Surrogate-model predictions for possibly hypothetical materials (not calculations).

Hf3ZrFe4Sn8 (Fmmm) by ML-r²SCAN => ρ_0λ product 30 ×10⁻¹⁶ Ω m²
La2Ag5 (C2/c) by ML-r²SCAN => ρ_0λ product 25 ×10⁻¹⁶ Ω m²
monoclinic Ca3CuMg (C2/m) by ML-r²SCAN => ρ_0λ product 18 ×10⁻¹⁶ Ω m²
orthorhombic IrCu2Pd8 (Immm) by ML-r²SCAN => ρ_0λ product 12 ×10⁻¹⁶ Ω m²
tetragonal Fe6Co3Cu9Si2Pt3 (P4/mmm) by ML-r²SCAN => ρ_0λ product 12 ×10⁻¹⁶ Ω m²
Cs5Cd2Tl11 (P-3) by ML-r²SCAN => ρ_0λ product 66 ×10⁻¹⁶ Ω m²
hexagonal Hf3Zr3ZnAs2 (P-62m) by ML-r²SCAN => ρ_0λ product 23 ×10⁻¹⁶ Ω m²
Sc2ZrSe4 (C2/m) by ML-r²SCAN => ρ_0λ product 111 ×10⁻¹⁶ Ω m²
hexagonal Nb7Ge3 (P63/mmc) by ML-r²SCAN => ρ_0λ product 22 ×10⁻¹⁶ Ω m²
tetragonal Gd7Mg7ZrTi2Pd7 (P-4m2) by ML-r²SCAN => ρ_0λ product 27 ×10⁻¹⁶ Ω m²
hexagonal ScNi2B (P6222) by ML-r²SCAN => ρ_0λ product 60 ×10⁻¹⁶ Ω m²
tetragonal Hf5Mg4In2Sn2Pd4 (P4/mbm) by ML-r²SCAN => ρ_0λ product 34 ×10⁻¹⁶ Ω m²
triclinic Sc10GaGe4PdAu4 (P-1) by ML-r²SCAN => ρ_0λ product 30 ×10⁻¹⁶ Ω m²
monoclinic BaPt3As2 (C2/m) by ML-r²SCAN => ρ_0λ product 23 ×10⁻¹⁶ Ω m²
monoclinic Y3Cu6Ni11W7 (C2/m) by ML-r²SCAN => ρ_0λ product 21 ×10⁻¹⁶ Ω m²
YV2Ru3 (P4/mmm) by ML-r²SCAN => ρ_0λ product 16 ×10⁻¹⁶ Ω m²